# Values estimated by a neural network for known or invented materials (not first-principles results)

With ML-r²SCAN+rVV10 with HSE06 band edges, we obtain for the TaO2 (100)/LaP (100) interface (remark: this method failed a lab check) an n-SBH of -0.39 eV. Calculations on the Si/a-Hf0.9Mg0.1O1.9 interface with ML-r²SCAN with hybrid band edges (remark: a learned potential made the glass; this method failed a lab check) yield a conduction band offset (insulator relative to the semiconductor) of 1.58 eV. Calculations on ZnGeAs2 (100) with a BeO (11-20) overlayer with ML-r²SCAN+rVV10 (remark: this method failed a lab check) yield a work of separation of 0.38 J m⁻². With ML-r²SCAN, we obtain for amorphous As84Y16 oxynitride with 29% N (remark: a learned potential made the glass) a per-atom formation energy of -1.65 eV per atom. With ML-r²SCAN+rVV10 with HSE06 band edges, we obtain for the Rh (100)/ErNiSb (110) interface (remark: this method failed a lab check; 4f levels left out) an n-SBH of 0.24 eV. With ML-r²SCAN, we obtain for a Pd3Ru/a-HfO2 gate stack (remark: a learned potential made the glass; this method failed a lab check) an effective metal work function of 4.72 eV. With ML-r²SCAN, we obtain for SrCr2Co2As2Rh4 (I4/mmm, tetragonal) a bulk resistivity at room temperature of 53 μΩ cm. With ML-r²SCAN+rVV10, we obtain for ilmenite-type CaSnO3 (01-12) with a TiO2 (101) (I41/amd) overlayer (remark: this method failed a lab check) a work of separation of 1.37 J m⁻². With an ML model of the study of a defect (r²SCAN, against HSE06's band edges), we obtain for C on P's site in Be2Ge2As3P (C2) (remark: further charges may be stable) a defect formation energy for a midgap Fermi level, minimized over the allowed atomic chemical potentials of 1.72 eV. Calculations on PtInAl2 (Cmcm, orthorhombic) with ML-r²SCAN yield an unscreened plasma frequency of 5.37 eV. Calculations on amorphous Zr46Mg37Sr17 oxynitride with 50% N with ML-r²SCAN with HSE06's shift (remark: a learned potential made the glass; this method failed a lab check) yield an estimated optical gap E_opt from Tauc extrapolation of 3.13 eV. Calculations on potassium metatitanate (P63/mmc, hexagonal) with ML-r²SCAN+rVV10 yield an estimated E_g of 3.63 eV.